Values estimated by a neural network for real and hypothetical materials (not calculations).

Within ML-r²SCAN+rVV10, MgLa2S4 in Pnma is found to have an electron mass parallel to the c-axis of 1.5 m_0.

Within ML-r²SCAN, La4Al3InO12 in Immm is found to have an electron mass parallel to the c-axis of 0.8 m_0.

Within ML-r²SCAN+rVV10, CsCd2Cl5 in Cmcm, no. 63 is found to have an electron mass parallel to the c-axis of 0.5 m_0.

MgCe2Se2F4 in I4/mmm, no. 139 was studied in ML-r²SCAN, where its electron mass parallel to the c-axis equals 6 m_0.

Ba2SrCe5Ta2O16 in Pc, no. 7 was studied in ML-r²SCAN+U, where its electron mass parallel to the c-axis equals 16 m_0.

Within ML-r²SCAN, CaZnHf2N4 in Cmcm, no. 63 is found to have an electron mass parallel to the c-axis of 1.7 m_0.

Within ML-r²SCAN, K2AuCoS4 in Fddd, no. 70 is found to have an electron mass parallel to the c-axis of 5 m_0.

Na3Mn2AgI5F3 in C2, no. 5 was studied in ML-r²SCAN+U+rVV10, where its electron mass parallel to the c-axis equals 0.6 m_0.

YInSeO in P-6m2, no. 187 was studied in ML-r²SCAN+rVV10, where its electron mass parallel to the c-axis equals 0.7 m_0.

Within ML-r²SCAN, KCs2InF6 in I4/m is found to have an electron mass parallel to the c-axis of 0.5 m_0.

Within ML-r²SCAN+rVV10, Sr3CaSbP3 in R3 is found to have an electron mass parallel to the c-axis of 0.4 m_0.

Within ML-r²SCAN, LiGaHf2N4 in Cmcm, no. 63 is found to have an electron mass parallel to the c-axis of 1.1 m_0.

AgAuSiO4 in I-4 was studied in ML-r²SCAN, where its electron mass parallel to the c-axis equals 3 m_0.

Ca3AlP3 in Cmce, no. 64 was studied in ML-r²SCAN, where its electron mass parallel to the c-axis equals 0.6 m_0.

Within ML-r²SCAN+rVV10, CuAl5Te8 in P-42m, no. 111 is found to have an electron mass parallel to the c-axis of 0.7 m_0.

Within ML-r²SCAN+U, TlHoO2 in R-3m, no. 166 is found to have an electron mass parallel to the c-axis of 0.6 m_0.

Ca4Gd4Ag4Te3S9 in C2/m, no. 12 was studied in ML-r²SCAN+rVV10, where its electron mass parallel to the c-axis equals 1.1 m_0.

Within ML-r²SCAN+rVV10, FrK2Cu3Bi2 in R-3m is found to have an electron mass parallel to the c-axis of 0.4 m_0.

Within ML-r²SCAN+rVV10, Cs3Sb3US8 in R-3m, no. 166 is found to have an electron mass parallel to the c-axis of 9 m_0.

Within ML-r²SCAN, Ba4Sn3O10 in I4/mmm, no. 139 is found to have an electron mass parallel to the c-axis of 0.6 m_0.

Within ML-r²SCAN, ScGeTaO6 in P42nm, no. 102 is found to have an electron mass parallel to the c-axis of 0.7 m_0.

Within ML-r²SCAN+U, CaNi3(SiO3)4 in R32, no. 155 is found to have an electron mass parallel to the c-axis of 18 m_0.

Y2HfZrSc2O10 in Ama2, no. 40 was studied in ML-r²SCAN, where its electron mass parallel to the c-axis equals 1.4 m_0.

LiSrVO4 in Cmcm was studied in ML-r²SCAN, where its electron mass parallel to the c-axis equals 2.1 m_0.

Zn3HgSe4 in Pmn21, no. 31 was studied in ML-r²SCAN+rVV10, where its electron mass parallel to the c-axis equals 0.11 m_0.

Within ML-r²SCAN+U, Li2VO2F in Cmcm is found to have an electron mass parallel to the c-axis of 5 m_0.

Within ML-r²SCAN, YZnF5 in C2/c is found to have an electron mass parallel to the c-axis of 0.6 m_0.

Within ML-r²SCAN+rVV10, Hg2ZnSe3 in Imm2, no. 44 is found to have an electron mass parallel to the c-axis of 0.05 m_0.

Within ML-r²SCAN, LiBiWO4(SeO4) in P-1, no. 2 is found to have an electron mass parallel to the c-axis of 1.6 m_0.

Within ML-r²SCAN+rVV10, LaMgGeBr in R-3m, no. 166 is found to have an electron mass parallel to the c-axis of 2.2 m_0.

Within ML-r²SCAN+rVV10, RbHgAuSe2 in Cmme, no. 67 is found to have an electron mass parallel to the c-axis of 0.4 m_0.

Within ML-r²SCAN+rVV10, Si2Se3 in Pnma, no. 62 is found to have an electron mass parallel to the c-axis of 1.2 m_0.